Properties predicted by machine learning for materials that may not exist (not calculations)

At the ML-r²SCAN level, Co₇Al₃B₂₀ [I4̄3m, cubic] shows a modulus of elasticity in shear of 127 GPa.

According to ML-r2SCAN+U, ordered Ba₀.₅Ca₀.₅FeSi₄O₁₀ [P1̄, triclinic] has a modulus of elasticity in shear of 36 GPa.

According to ML-r²SCAN, TaIr₉Ge₂ [P4/mmm, tetragonal] has a modulus of elasticity in shear of 163 GPa.

According to ML-r2SCAN+rVV10, CaIn₂S₄ [Cccm, orthorhombic] has a modulus of elasticity in shear of 20 GPa.